Properties predicted by machine learning for possibly hypothetical materials (not calculations):

amorphous Si85La15 oxide | ML-r²SCAN (remark: a learned potential made the glass) | estimated band gap including tail states: 4.58 eV
amorphous Ta40Al39Pr21 oxide | ML-r²SCAN (remark: a learned potential made the glass) | estimated band gap including tail states: 3.98 eV
Ge₀.₉Ti₀.₁O₁.₂₆₃N₀.₄₉₁ glass | ML-r²SCAN (remark: a learned potential made the glass) | estimated band gap including tail states: 2.36 eV
amorphous Sc81Ta15Al4 oxynitride with 19% N | ML-r²SCAN (remark: a learned potential made the glass) | estimated band gap including tail states: 3.10 eV
Ge₃Si₁₀Se₈₀S₇ glass | ML-r2SCAN+D3 (remark: a learned potential made the glass) | estimated band gap excluding tail states: 1.78 eV
Ge₁₀Si₂₉As₆₁ glass | ML-HSE06 (remark: a learned potential made the glass) | estimated band gap excluding tail states: 1.89 eV
Ge₁₅Si₁₄Te₅₄Se₁₇ glass | ML-r2SCAN+D3 (remark: a learned potential made the glass) | estimated band gap excluding tail states: 1.16 eV
amorphous Y39Al38As13La10 oxide | ML-r²SCAN (remark: a learned potential made the glass) | estimated band gap including tail states: 4.00 eV
Si₀.₈₂Y₀.₁₈O₁.₄₆₁N₀.₂₉₉ glass | ML-HSE06 (remark: a learned potential made the glass) | estimated band gap including tail states: 4.87 eV
82.8SiO₂·7.5Al₂O₃·9.7TiO₂ glass | ML-HSE06 (remark: a learned potential made the glass) | estimated band gap including tail states: 4.79 eV
Ga₁₀As₈Se₆₂S₂₀ glass | ML-r2SCAN+D3 (remark: a learned potential made the glass) | estimated band gap excluding tail states: 1.45 eV
amorphous Ge48Sb15S37 | ML-HSE06 (remark: a learned potential made the glass) | estimated band gap excluding tail states: 1.58 eV
Ge₇As₁₁Sb₁₀Te₆₁Se₁₁ glass | ML-HSE06 (remark: a learned potential made the glass) | estimated band gap excluding tail states: 1.32 eV
Ge₁₁As₂₃Te₆₆ glass | ML-HSE06 (remark: a learned potential made the glass) | estimated band gap excluding tail states: 1.32 eV
amorphous Si62Ta23Y15 oxide | ML-r²SCAN (remark: a learned potential made the glass) | estimated band gap including tail states: 4.07 eV
amorphous Sr49Si41Ta10 oxynitride with 15% N | ML-r²SCAN (remark: a learned potential made the glass) | estimated band gap including tail states: 3.42 eV
Ga₁₇As₁₂Sb₂₉Se₁₆S₂₆ glass | ML-HSE06 (remark: a learned potential made the glass) | estimated band gap excluding tail states: 1.77 eV
amorphous Sb74La13Ta13 oxynitride with 26% N | ML-r²SCAN (remark: a learned potential made the glass) | estimated band gap including tail states: 2.26 eV
Si₃₃Sb₂₇Te₄₀ glass | ML-r2SCAN+D3 (remark: a learned potential made the glass) | estimated band gap excluding tail states: 1.10 eV
Ga₁₅Ge₁₆Te₁₂Se₁₄S₄₃ glass | ML-HSE06 (remark: a learned potential made the glass) | estimated band gap excluding tail states: 2.12 eV
Si₀.₇₁Sc₀.₂₉O₁.₁₇₂N₀.₄₅₆ glass | ML-HSE06 (remark: a learned potential made the glass) | estimated band gap including tail states: 4.34 eV
Ge₀.₈₅Ta₀.₁₅O₁.₉₂₃N₀.₁₀₁ glass | ML-r²SCAN (remark: a learned potential made the glass) | estimated band gap including tail states: 3.35 eV
84.5SiO₂·12.4TiO₂·3.1Ta₂O₅ glass | ML-HSE06 (remark: a learned potential made the glass) | estimated band gap including tail states: 5.25 eV
Si₀.₆₁Ba₀.₃₉O₁.₀₇₃N₀.₃₅₈ glass | ML-HSE06 (remark: a learned potential made the glass) | estimated band gap including tail states: 4.09 eV
Si₀.₈₇Al₀.₀₉Ta₀.₀₄O₁.₄₁₂N₀.₃₇₅ glass | ML-r²SCAN (remark: a learned potential made the glass) | estimated band gap including tail states: 3.24 eV
amorphous Ge37Sb11Te21Se31 | ML-HSE06 (remark: a learned potential made the glass) | estimated band gap excluding tail states: 1.49 eV
Bi₁₂Si₇Se₈₁ glass | ML-HSE06 (remark: a learned potential made the glass) | estimated band gap excluding tail states: 1.94 eV
Ge₂₅Si₁₃As₁₀Se₂₄S₂₈ glass | ML-HSE06 (remark: a learned potential made the glass) | estimated band gap excluding tail states: 2.28 eV
Y₀.₄₆Si₀.₄₂Mg₀.₁₂O₀.₈₂₅N₀.₅₅ glass | ML-HSE06 (remark: a learned potential made the glass) | estimated band gap including tail states: 4.06 eV
Ge₄₁Sb₁₂Se₄₇ glass | ML-r2SCAN+D3 (remark: a learned potential made the glass) | estimated band gap excluding tail states: 1.32 eV
Si₀.₆₅Mg₀.₃₅O₁.₅₀₆N₀.₀₉₆ glass | ML-HSE06 (remark: a learned potential made the glass) | estimated band gap including tail states: 4.88 eV
Ga₁₉Ge₃₆Se₄₅ glass | ML-HSE06 (remark: a learned potential made the glass) | estimated band gap excluding tail states: 1.88 eV